Machine-learning estimates, not calculations

With ML-estimated r²SCAN+rVV10, we obtain for P63/mmc ZrNi3(0001) on P4/mmm MnIr(110) a work of separation per unit area of 4.43 J/m^2.